{"compound": "a-La0.7Er0.3O1.5 on top of monolayer molybdenum diselenide", "method": "ML-r2SCAN with hybrid band edges", "remark": "a learned potential made the glass; this method failed a lab check; 4f levels left out", "electron barrier [eV]": 3.31}
{"compound": "Pd5Se4", "space_group": "I4/m", "system": "(130) surface", "method": "ML-r2SCAN", "work function [eV]": 5.21}
{"compound": "AgBeAlO3", "space_group": "P3m1", "method": "ML-r2SCAN", "static dielectric constant": 9.7}
{"compound": "Al2Cr3Sn6Ge7", "space_group": "No. 156", "method": "ML-r2SCAN", "formation energy [eV per atom]": 0.08}
{"compound": "bcc tantalum(100)/cubic Ba3SnO(110)", "method": "ML-r2SCAN+rVV10", "remark": "this method failed a lab check", "work of separation [J/m²]": 1.06}
{"compound": "Dy15CoO24", "space_group": "No. 14", "method": "ML-r2SCAN", "remark": "4f levels left out", "estimated band gap [eV]": 1.61}
{"compound": "AgMg2AlS4(100)", "space_group": "No. 65", "method": "ML-r2SCAN+rVV10", "surface energy [J/m²]": 0.59}
{"compound": "non-crystalline ITZO (Zn:Sn:In = 63:29:8)", "method": "ML-r2SCAN+rVV10", "remark": "a learned potential made the glass", "Young's modulus [GPa]": 108}